{"compound": "PdCuSiP", "space_group": "R3̄m, no. 166", "method": "ML-DFT-r2SCAN", "inverse volume compressibility [GPa]": 122}
{"compound": "Sr₂TeS", "space_group": "Cm, no. 8", "method": "ML-DFT-r2SCAN", "inverse volume compressibility [GPa]": 39}